ML-HSE06 gives B₄₀SbAs₃H₁₂Cl₂₀ (No. 82) an estimated band gap of 3.22 eV.
ML-r2SCAN predicts that a single Ir ↔ Co site swap in Ca₃Nd₂Ga₃Co₃Ir₁₀ (No. 63) (charge: 0) has an energy to exchange two nearby atoms of 0.41 eV.
ML-r2SCAN predicts that Bi₂Mg₆O₉ (No. 35) (remark: without LO-TO splitting) has a highest zone-center phonon of 684 cm⁻¹.
ML-r2SCAN+rVV10 predicts that the (114) facet of CsLiMgS₂ (No. 119) has a surface energy of 0.53 J/m².
ML-r2SCAN+U on a learned potential's paths gives Na migration by the interstitial mechanism in NaVSi2O6 (C2/c) (charge: 1, path: the easiest) a migration barrier of 0.57 eV.
ML-r2SCAN predicts that the (001) surface of In2NbO5 (C2/c) has an ionization energy of 5.38 eV.
ML-r2SCAN+rVV10 with HSE06 band edges predicts that a Co₂FeSi(100) [Fm-3m]/Cu₃VS₄(100) [P-43m] stack (remark: this method failed a lab check) has an electron barrier of 0.68 eV.
ML-r2SCAN predicts that a film of VB₂ on BAs(001) has an interface energy of 2.06 J/m².